Crystal  Symmetry  Case  Theory  Specific surface energy [J m⁻²]
triclinic C₂₂H₂₆CdN₈O₆ (011̄)  No. 2  -  ML-r2SCAN+rVV10  0.2
orthorhombic Al₄Pd₃Ge (112)  No. 63  -  ML-DFT (r2SCAN)  1.2
tetragonal Nb₂SrCsO₆ (110)  No. 123  -  ML-r2SCAN+rVV10  1.2
trigonal HfGaO₃ (112̄3)  No. 162  -  ML-DFT-PBEsol  0.9
orthorhombic SrRb₂Br₄ (021)  No. 64  -  ML-DFT (r2SCAN)  0.2
Zr8CSn7  Fm-3m  (100) surface  ML-DFT (r2SCAN)  1.0
orthorhombic AuTa₅ (010)  No. 38  -  ML-DFT (r2SCAN)  2.5
cubic Sn₃Al₃SrBa₄O₁₆ (100)  No. 229  -  ML-DFT (r2SCAN)  1.1
orthorhombic Zn₆Mg₆Y (110)  No. 71  -  ML-DFT (r2SCAN)  1.0
rhombohedral ZnPt₈Lu₃ (101̄1)  No. 160  -  ML-DFT (r2SCAN)  1.6
NaCBi  Pnma  (013) surface  ML-r2SCAN+rVV10  0.3
LiGa3SiP3  Cmce  (001) surface  ML-r2SCAN+rVV10  0.7